compound, symmetry, method, result
Ba₂Ga₂La₈O₃Sb₂, P4/mmm, ML-r2SCAN+rVV10, K_0 61 GPa
monolayer GaTe on a Mg(101̄0) electrode, -, ML-r2SCAN+rVV10, unrelaxed work of adhesion 0.32 J m-2